Estimated by a model fitted to DFT

crystal  functional  remark  result
Pnnm Zr2Se(100) on P6/mmm ThNi2(0001)  ML-predicted r2SCAN+rVV10  -  work of separation (WoS) 3.05 J/m^2
P21/c MoO2(10-1) on P-6m2 WC(10-10)  ML-predicted r2SCAN+rVV10  -  work of separation (WoS) 1.76 J/m^2
Pbcn BiVO4(010)/P4/nmm Ba2OTe(001) stack  ML-predicted r2SCAN+rVV10  -  work of separation (WoS) 0.76 J/m^2
P42/mnm IrO2(101)/Pm-3m HfRu(111) stack  ML-predicted r2SCAN+rVV10  -  work of separation (WoS) 4.07 J/m^2
Co(0001) on Ti2N(111) (anti-rutile structure)  ML-predicted r2SCAN+rVV10  this method has passed no lab check, and failed one on pairs that react  interfacial cleavage energy 3.65 J/m^2
Fm-3m Ag(100) on Fm-3m LiCl(100)  ML-predicted r2SCAN+rVV10  this method failed a lab check: work of separation  work of separation (WoS) 0.4 J/m^2
P63/mmc Mo2GaC(0001) on Pnnm In4Te3(010)  ML-predicted r2SCAN+rVV10  this method failed a lab check: work of separation  work of separation (WoS) 1.75 J/m^2
F-43m LuNiSb(110) on R-3m CsICl2(10-11)  ML-predicted r2SCAN+rVV10  -  work of separation (WoS) 2.07 J/m^2